1. Cs3SiTe3 in C2/m: ML-r²SCAN and r²SCAN+rVV10 static k value 7.9
2. Sr6Te5S in C2/m: ML-r²SCAN and r²SCAN+rVV10 static k value 10.8
3. SmZnAsO in P4/nmm: ML-r²SCAN and HSE06 static k value 21.4
4. Co2P5O16 in P2/c: ML-r²SCAN+U and HSE06 static k value 8.3
5. HfTiGa4O10 in Pm: ML-HSEsol static k value 17.8
6. LiGaSn2O6 in Cc: ML-HSEsol static k value 12.1
7. SbAt3 in Pmn21: ML-r²SCAN and r²SCAN+rVV10 static k value 19.7
8. BiFeO3 in R-3: ML-r²SCAN and HSE06 static k value 17.9
9. Na2TiO3 in C2/c: ML-DFT-HSE06 static k value 9.4
10. Ba2ZrSnO6 in C2/c: ML-DFT-HSE06 static k value 25.2
11. Mo3Ga2Ge3O12 in Ia-3d: ML-r²SCANh static k value 11.6
12. AlV5Zn2O12 in P1: ML-r²SCAN+U and HSE06 static k value 14.1
13. La2AlVO6 in P21/c: ML-r²SCAN+U and HSE06 static k value 24.9
14. RbSrLa(PO4)2 in P64: ML-DFT-r2SCAN static k value 9.9
15. Ba2CaO3 in P-3m1: ML-DFT-r2SCAN static k value 36.4
16. Cd2TiO4 in P4322: ML-PBE0 static k value 20.3
17. TlSrIO6 in P312: ML-DFT-r2SCAN static k value 10.0
18. HfTiS4 in C2/m: ML-r²SCAN and r²SCAN+rVV10 static k value 98
19. RbScW2O8 in C2/m: ML-DFT-HSE06 static k value 10.9
20. CsTiBr3 in C2/m: ML-r²SCAN+U+rVV10 and HSE06 static k value 6.52
21. Ca2ScAlS5 in Cmc21: ML-DFT-r2SCAN static k value 15.4
22. CuHg2GeBSe5 in P-1: ML-r²SCAN and HSE06 static k value 14.4
23. LiEr2(SO4)2F3 in Pbcn: ML-DFT-r2SCAN static k value 7.8
24. orthorhombic K3SbS4: ML-r²SCANh static k value 7.6
25. Dy2O3 in P42/nmc: ML-DFT-r2SCAN static k value 17.3
26. orthorhombic Bi2SiO5 in Cmc21: ML-DFT-r2SCAN static k value 34.1
27. Rb2Zr(IO3)6 in R-3: ML-DFT-r2SCAN static k value 13.9
28. Ca2WO4 in Pbam: ML-DFT-HSE06 static k value 13.7
29. LaMgBeFeMo3O10 in P21: ML-r²SCAN+U, with HSE06's ε∞ static k value 17.3
30. GaAl3P4 in Pmn21: ML-B3LYP static k value 9.9
31. Rb2Si2S5 in C2/c: ML-r²SCAN and r²SCAN+rVV10 static k value 6.29
32. Ba3Cu2O5 in P21: ML-PBEsol+U static k value 17.9